Output of a DFT surrogate

Calculations on SnAl₂SrO₆ (R3, No. 146) with ML-DFT (r2SCAN) yield a density of 5.31 g/cm³.

Calculations on EuCuRbSe₃ (Cmcm, No. 63) with ML-r2SCAN+rVV10 yield a volume of 27.6 Å³ per atom.

Calculations on HfGa₂O₅ (Pnnm, No. 58) with ML-DFT (r2SCAN) yield an elastic constant (C11) of 233 GPa.

Calculations on Rh₃Ag₅Sr₂ (Ibam, No. 72) with ML-DFT (r2SCAN) yield a colour CIELAB (L*) of 79.6.